Machine-learning estimates for possibly hypothetical materials

When Re2Na3OBr10 (P4/mnc, No. 128) is calculated with ML-HSE06, the predicted VBM–CBM gap is 1.05 eV.
When Cu16PbSrB7Si7Te32 (P-42m, No. 111) is calculated with ML-HSEsol, the predicted VBM–CBM gap is 0.00 eV.
We ran ML-HSE06 on PdSc6Se3S2 (Amm2, No. 38) and found that its predicted VBM–CBM gap is 0.00 eV.
We ran ML-HSE06 on KMgVBr6 (C2) and found that its predicted VBM–CBM gap is 2.66 eV.
We ran an ML model of an optimally tuned hybrid with spin-orbit coupling on B2S3 (Imm2) and found that its predicted VBM–CBM gap is 3.03 eV.
When ScInCs2Se4 (C2/c, No. 15) is calculated with ML-HSE06, the predicted VBM–CBM gap is 2.96 eV.
When Ca6TaAl3V2O18 (P-62m) is calculated with ML-HSE06, the predicted VBM–CBM gap is 3.57 eV.
When Al7RbAs4N2O2 (I-4m2, No. 119) is calculated with ML-HSE06, the predicted VBM–CBM gap is 1.44 eV.
When SbCrF6 (R-3, No. 148) is calculated with ML-HSE06, the predicted VBM–CBM gap is 3.69 eV.
When ZrSrTlSbO6 (C2/c, No. 15) is calculated with ML-HSE06, the predicted VBM–CBM gap is 3.72 eV.
When CrBi (R-3m) is calculated with ML-HSE06, the predicted VBM–CBM gap is 0.00 eV.
When PdZnK2Br6 (Amm2, No. 38) is calculated with ML-HSE06, the predicted VBM–CBM gap is 2.53 eV.
We ran ML-HSE06 on CaTa2N4 (P21/c) and found that its predicted VBM–CBM gap is 2.63 eV.
When C14H11FN2OS (P-1, No. 2) is calculated with ML-HSE06, the predicted VBM–CBM gap is 3.54 eV.
We ran ML-HSE06 on Al2AgLiTe4 (Pm, No. 6) and found that its predicted VBM–CBM gap is 1.05 eV.
We ran ML-G0W0 with spin-orbit coupling on PON (Ima2, No. 46) and found that its predicted VBM–CBM gap is 8.17 eV.
We ran ML-evGW0 on Hf2BiKO6 (Imm2, No. 44) and found that its predicted VBM–CBM gap is 5.27 eV.
We ran ML-HSE06 on V8Nb7BeO16 (P-1, No. 2) and found that its predicted VBM–CBM gap is 0.38 eV.
When TiZn4O5 (Imm2, No. 44) is calculated with ML-HSE06, the predicted VBM–CBM gap is 0.22 eV.
We ran ML-HSE06 on Ta2S5 (P21/m) and found that its predicted VBM–CBM gap is 0.13 eV.
When LiF is calculated with ML-HSE06, the predicted VBM–CBM gap is 10.63 eV.
When Na4LiF5 (Immm) is calculated with ML-HSE06, the predicted VBM–CBM gap is 8.88 eV.
We ran ML-HSE06 on TcAgLiBr6 (P-31c, No. 163) and found that its predicted VBM–CBM gap is 2.04 eV.
We ran ML-HSE06 on MgAs2 (Pna21, No. 33) and found that its predicted VBM–CBM gap is 1.76 eV.
We ran ML-HSE06 on Sc4Mg3O9 (R3, No. 146) and found that its predicted VBM–CBM gap is 5.92 eV.
When In7AlCa3As2P6 (C2/c, No. 15) is calculated with ML-HSE06 with spin-orbit coupling, the predicted VBM–CBM gap is 0.98 eV.
We ran ML-HSE06 on Ag2HgGeS4 (I-42m) and found that its predicted VBM–CBM gap is 1.20 eV.
We ran ML-HSE06 on (NO)F·4HF (Cc, No. 9) and found that its predicted VBM–CBM gap is 5.68 eV.
We ran ML-DD-RSH-CAM with spin-orbit coupling on Al2MgTeSe3 (P2/m, No. 10) and found that its predicted VBM–CBM gap is 2.58 eV.
When Mn7RbTi8K8O32 (P1, No. 1) is calculated with ML-HSE06, the predicted VBM–CBM gap is 2.65 eV.
When MoSb3Si8N8H20F24 (P1, No. 1) is calculated with ML-HSE06, the predicted VBM–CBM gap is 2.74 eV.
When Ga4Be3P6 (C222, No. 21) is calculated with ML-HSE06, the predicted VBM–CBM gap is 1.88 eV.